NiCuO2 [I41/amd, tetragonal] / ML-r2SCAN+U / largest sphere-integrated spin magnetisation: 1.6 Bohr magnetons